Formula; Space group; Functional; Resistivity ρ at 300 K [uOhm cm]
V5Te7Rh3S3; P213; ML-r²SCAN; 203
Zn9Ni2La; I41/amd; ML-PBEsol; 44.1
Ag3OF2; Immm; ML-r²SCAN; 80
NiCaSi2; Pmn21; ML-PBEsol; 22.1
SnLu5Po4; P63mc; ML-r²SCAN; 62
Cu6Zn5Ga; Cmmm; ML-r²SCAN; 5.2
YB2C; Amm2; ML-r²SCAN; 28.7
CrHfSi2; Pbam; ML-r²SCAN; 92